{"formula": "rhombohedral Ni3Se2(10-11)/cubic AlAs(111)A stack", "xc": "ML-r2SCAN+rVV10 with HSE06 band edges", "remark": "this method failed a lab check", "electron barrier [eV]": 1.13}
{"formula": "P42/nmc HgI2(001) on Fm-3m HfO2(110)", "xc": "ML-r2SCAN+rVV10 with HSE06 band edges", "valence offset (film less substrate) [eV]": 0.22}
{"formula": "Ge(111) covered by ScB12", "xc": "ML-r2SCAN with HSE06 band edges", "remark": "this method failed a lab check", "electron barrier [eV]": 0.53}
{"formula": "glassy 61.9Al2O3-28.6Ta2O5-9.5ZrO2 (mol%)", "xc": "ML-DFT (r2SCAN)", "remark": "a learned potential made the glass", "static dielectric constant": 12.0}